Machine-learning estimates, not calculations

1. Pnma Sr3SiO(100) on Fm-3m CaO(100): ML-predicted r2SCAN+rVV10 work of separation 0.4 J/m²
2. orthorhombic Ba3P4(110) with a cubic CrN(100) overlayer: ML-predicted r2SCAN+rVV10 work of separation 1 J/m²
3. cubic ZnGa2O4(100) with a cubic YPt3(100) overlayer: ML-predicted r2SCAN+rVV10 (remark: this method failed a lab check: work of separation) work of separation 2.5 J/m²